Machine-learning estimates, not calculations

surrogate r2SCAN+rVV10 predicts that Pm-3m Ti3AlC(100) on R-3m PtCoO2(01-12) has a work of separation of 3.69 J/m².